zircon dysprosium vanadate | ML-r²SCAN | hole mass 4 m₀
TmYO3 (#62) | ML-r2SCAN+rVV10, averaged at 300 K | ⟨m_h*⟩ 1.6 m₀
La10Al3Ag5Ir2O25 (#36) | ML-r2SCAN+rVV10 | hole mass 8 m₀
BaMgGeO4 (#11) | ML-r2SCAN+rVV10 | hole mass 3.2 m₀
CsK2InCl6 (R3) | ML-r2SCAN+rVV10 | hole mass 22 m₀
MnTiV4O14 (#2) | ML-r2SCAN+U | hole mass 9 m₀
Rb3Y2GaTe6 (#12) | ML-r2SCAN+rVV10 | hole mass 0.6 m₀
C9H6N6 (#2) | ML-r2SCAN+rVV10 | hole mass 5 m₀